Estimated by a model fitted to DFT

{"compound": "HfZrO4", "space_group": "Pc", "system": "boron replacing a hafnium atom next to germanium in place of one hafnium atom, an ordered alloy", "method": "ML-estimated HSE06", "energy lowering upon pairing, B_Hf(+1) + Ge_Hf(+1) → B_Hf–Ge_Hf(+2) [eV]": 0.71}
{"compound": "polar orthorhombic HfO2", "system": "B_Hf-H_i pair", "method": "estimated HSE06", "pair binding energy (B_Hf(+1) + H_i(+1) → B_Hf–H_i(+2)) [eV]": 0.99}